Estimates, from a fitted model

For each compound: ML-estimated formation energy [eV/at.]; ML-estimated Debye temperature [K]; ML-estimated thermal conductivity [W/(m K)]; ML-estimated average atomic volume [Å³]
As5Pd6: -0.40 229 11 16.52
K4Ti5O12: -3.01 473 3.1 13.95
SbPt3: -0.33 206 3.5 16.34
AsF4: -2.14 199 1.5 15.15
HfSn3O8: -2.45 530 27 11.90
FRb3Te: -1.86 176 0.8 33.6
Na3GaH6: -0.18 376 2.3 12.68
HoO: -3.12 361 25 13.78